1. KTaO3/La0.5Bi0.5GaO3 on LaInO3(001): an ML model of a dielectric-dependent hybrid + spin-orbit coupling (remark: this method failed a lab check) hole barrier from KTaO3 into La0.5Bi0.5GaO3 -0.4 eV
2. La1 Nd1 Pb2 Se8 Sn2 Tl2 (space group P-1, triclinic): ML-r²SCAN ΔEf -1.0 eV/atom
3. La1 Pd11 Pt2 Zn9 (space group P4/mmm, tetragonal): ML-r²SCAN estimated Eg 0.0 eV
4. B2 P1 Ta3 (space group P63/mmc, hexagonal): ML-r²SCAN ΔEf -0.8 eV/atom